# Values estimated by a neural network (not calculations)

Compound	Symmetry	System	Theory	Remark	Result
ε-Co	P4132, cubic	dilute-limit Sb incorporation	ML-DFT (r2SCAN)	-	solution energy relative to the elemental solute 0.48 eV
ordered Sr0.5Ca1.5MnFeO6	Cmcm, orthorhombic	-	ML-r²SCAN+U	-	shear modulus G 94 GPa
P-3m1 SrMg2N2(0001) on Ia-3 Sc2O3(100)	-	-	ML-r²SCAN+rVV10 with HSE06 band edges	-	VBO (SrMg2N2 − Sc2O3) 2.76 eV
MgNi3O4	Pm-3m, cubic	-	ML-HSE06, on the structure from r²SCAN+U	-	electronic part of the relative permittivity (εel) 4.64
Si0.58Al0.24Y0.18Ox glass	-	-	ML-r²SCAN+rVV10	a learned potential made the glass	elastic modulus (E) 84 GPa
Zn2Au2Sb	Immm, orthorhombic	-	ML-r²SCAN+rVV10	-	plasma frequency ωp 7.19 eV
BaSrMgAs2	P-1, triclinic	-	ML-r²SCAN and r²SCAN+rVV10	-	electronic part of the relative permittivity (εel) 7.72
In2V3(P5MoO20)(PO4)	P1, triclinic	-	ML-r²SCAN+U	-	shear modulus G 41.7 GPa
GaPtS	P213	neutral Pt vacancy, Pt-rich	ML-DFT (r2SCAN)	-	formation enthalpy 1.05 eV
LaGaO3/PbTiO3 heterojunction on a (001) KTaO3 substrate	-	-	an ML model of a dielectric-dependent hybrid + spin-orbit coupling	this method failed a lab check	CBO (PbTiO3 − LaGaO3) -2.00 eV
Li4Ga3Ge2SbO13	P21/c	-	ML-DFT (r2SCAN)	-	electron band mass 0.44 m_0
TaIr3/In2AsP (001) contact	-	-	ML-DFT (r2SCAN)	-	interfacial energy 1.17 J m⁻²
C10Br8CaF4O6	Cmm2, orthorhombic	-	ML-hybrid DFT (HSE06)	-	estimated band gap Eg 4.60 eV
Ba3CaGeN4	Cc, monoclinic	-	ML-DFT (r2SCAN)	-	low-frequency dielectric constant 24.0
TaRh3/ZnS (001) contact	-	-	ML-DFT (r2SCAN)	-	interfacial energy 1.15 J m⁻²
Ba2ScVO6	Pbam	(100) surface	ML-DFT (r2SCAN)	-	E_surf 0.95 J m⁻²
CaSb2O6	P-31m	(10-11) surface	ML-r²SCAN+rVV10	-	ionization potential 7.22 eV
La4BiSe2S(110) slab	Imma, orthorhombic	-	ML-DFT (r2SCAN)	-	work function Φ 2.68 eV
Zn3CrO6	P-1, triclinic	-	ML-hybrid DFT (HSE06)	-	electronic part of the relative permittivity (εel) 4.16
NdPS3	Pnma	Co replacing Nd, at the allowed chemical potentials that minimize its formation energy	ML-r²SCAN+rVV10 with HSE06 band edges	further charges may be stable	formation energy for EF in the middle of the band gap 1.83 eV
HgMg3Se4	P-43m	Se on Mg's site	ML-r²SCAN with HSE06 band edges	further charges may be stable	(+/0) level relative to the valence band maximum 0.89 eV
CaBi2/AlSb (110) contact	-	-	ML-DFT (r2SCAN)	-	interfacial energy -0.02 J m⁻²
ScGaGe	Cmcm, orthorhombic	-	ML-DFT (r2SCAN)	-	ρ(300 K) 21.4 μΩ·cm
Pnma TiB(101) on R-3 ZnPdF6(0001)	-	-	ML-r²SCAN+rVV10 with HSE06 band edges	this method failed a lab check	φBn 0.49 eV